Neural-network predictions for materials that may not exist

Crystal  Functional  Remark  Threshold shift [V]
amorphous SiO2/HfO2 with a mixed-oxide dipole layer (75% C, 25% Gd)  ML-r2SCAN  a learned potential made the glass; this method failed a lab check; the HfO2 is largely crystalline  -0.555